Surrogate-model predictions

estimated HSE06 gives a Cr–Be defect pair (Cr$_{\mathrm{i}}$–Be$_{\mathrm{Ge}}$) in Ge-I (remark: shallow levels aren't counted) a transition level ε(0/1-) measured from the VBM of 0.67 eV.
ML-predicted HSE06 gives a N–vacancy defect pair (N$_{\mathrm{i}}$–V$_{\mathrm{Te}}$) in sphalerite-type CdTe (remark: shallow levels aren't counted) a transition level ε(1+/1-) measured from the VBM of 1.31 eV.
ML-predicted HSE06 gives a Fe–Co defect pair (Fe$_{\mathrm{i}}$–Co$_{\mathrm{i}}$) in diamond (C) (remark: shallow levels aren't counted) a transition level ε(2+/1+) measured from the VBM of 2.06 eV.
ML-HSE06 gives a H–W defect pair (H$_{\mathrm{i}}$–W$_{\mathrm{Zr}}$) in m-O$_{2}$Zr (remark: shallow levels aren't counted) a transition level ε(1+/0) measured from the VBM of 3.62 eV.
estimated HSE06 gives an In–F defect pair (In$_{\mathrm{Al}}$–F$_{\mathrm{O}}$) in θ-Al$_{2}$O$_{3}$ (remark: shallow levels aren't counted) a transition level ε(1+/1-) measured from the VBM of 5.37 eV.
surrogate HSE06 predicts that a Fe–P defect pair (Fe$_{\mathrm{i}}$–P$_{\mathrm{Si}}$) in zircon-type O$_{4}$SiZr (remark: shallow levels aren't counted) has a transition level ε(2-/3-) measured from the VBM of 6.19 eV.
estimated HSE06 predicts that a Ni–Sn defect pair (Ni$_{\mathrm{i}}$–Sn$_{\mathrm{In}}$) in bixbyite In$_{2}$O$_{3}$ (Ia-3) (remark: shallow levels aren't counted) has a transition level ε(2+/1+) measured from the VBM of 1.95 eV.
surrogate HSE06 gives P on O's site next to Si on Hf's site in HfO2 (Pca21) (remark: shallow levels aren't counted) a transition level ε(3+/1+) measured from the VBM of 2.77 eV.
ML-estimated HSE06 predicts that a Zn–Ni defect pair (Zn$_{\mathrm{i}}$–Ni$_{\mathrm{i}}$) in sphalerite SeZn (remark: shallow levels aren't counted) has a transition level ε(2+/0) measured from the VBM of 1.96 eV.
surrogate HSE06 predicts that an Y–Ca defect pair (Y$_{\mathrm{Ti}}$–Ca$_{\mathrm{Ti}}$) in rutile O$_{2}$Ti (P4$_{2}$/mnm) (remark: shallow levels aren't counted) has a transition level ε(1-/3-) measured from the VBM of 0.7 eV.
ML-estimated HSE06 predicts that B on Si's site next to a vacancy of Si in β-Si3N4 (P63/m) (remark: shallow levels aren't counted) has a transition level ε(0/1-) measured from the VBM of 1.34 eV.
ML-predicted HSE06 predicts that a vacancy–Si defect pair (V$_{\mathrm{O}}$–Si$_{\mathrm{O}}$) in bromellite (BeO) (remark: shallow levels aren't counted) has a transition level ε(0/2-) measured from the VBM of 5.74 eV.